Note: every value here is a machine-learned estimate of the named method's result; none was calculated or measured. Some random noise has been added.

If you need the interfacial segregation energy (energy at the preferred interface site, taking the semiconductor interior as zero) for a single Pd interstitial at the interface that Si(110) forms with ScCo (remark: an idealized interface), estimated r2SCAN gives -1.3 eV.
According to estimated r2SCAN, the interfacial segregation energy for the Rh2Si (Co2Si type)/SiGe(001) interface with the As_Si substitutional defect (remark: an idealized interface) equals -0.9 eV.
The value we adopt for the estimated r2SCAN minimum segregation energy (interface minus semiconductor interior, at the most favourable site) of one Sb atom in place of a host Si atom placed at the V-on-Si(110) interface (remark: an idealized interface) is about -0.7 eV.
If you need the segregation energy per dopant atom for amorphous Ca0.8Ge0.2O1.2 on SiGe(001) with one Se atom in place of a host Si atom at the interface (remark: an idealized interface; a learned potential made the glass), estimated r2SCAN gives -0.59 eV.
Applied to the Al interstitial where Ru meets Si(110) (remark: an idealized interface), estimated r2SCAN gives the segregation energy (best interface site versus semiconductor bulk, negative values favour pile-up) as -2.23 eV.
Note on the N interstitial at the buried interface of Y-covered Ge(111) (remark: an idealized interface): bulk-to-interface segregation energy with estimated r2SCAN is about -3.45 eV.
The bulk-to-interface segregation energy that estimated r2SCAN assigns to the Ni_i defect at the NiGe/Ge(111) interface (remark: an idealized interface) is -1.48 eV.
Checked the estimated r2SCAN dopant segregation energy (positive if the dopant prefers the semiconductor interior to every interface site) for an interstitial Mn atom in the interfacial region of Ni3Ge (Cu3Au type)/Si(110) (remark: an idealized interface) and got -2.53 eV.
Property: segregation energy (final minus initial energy as the dopant leaves the semiconductor interior for the best interface site); system: a single Zn interstitial at the buried interface of NiSi-covered Ge(111) (remark: an idealized interface); estimated r2SCAN value: -2.19 eV.
According to estimated r2SCAN, the segregation energy for a single C atom replacing Si at the junction of amorphous Al2Hf2O7 and Si(001) (remark: an idealized interface; a learned potential made the glass) equals about -1.1 eV.
Result for a single Be atom replacing Ge at the junction of NiSi (MnP type) and Ge(110) (remark: an idealized interface), estimated r2SCAN level, bulk-to-interface transfer energy (dopant energy at the best interface site minus that in the semiconductor): -0.6 eV.
Method: estimated r2SCAN; property: interfacial dopant segregation energy; structure: one Au atom in an interstitial position at the boundary between Si(001) and a film of Y5Ge3 (Mn5Si3 type) (remark: an idealized interface); value: -4.8 eV.
Here the best-site segregation energy for the S_Si substitutional defect at the boundary between SiGe(110) and a film of WSi2 (remark: an idealized interface) is given by estimated r2SCAN as about -2.3 eV.
With exchange and correlation described by estimated r2SCAN, the bulk-to-interface segregation energy for an extra Pt atom between lattice sites located at the Si(110)/V boundary (remark: an idealized interface) is -2.3 eV.
For reference, the estimated r2SCAN segregation energy per dopant atom for an interface between NiGe and Si(001) containing Hf at an interstitial site (remark: an idealized interface) is about -2.7 eV.
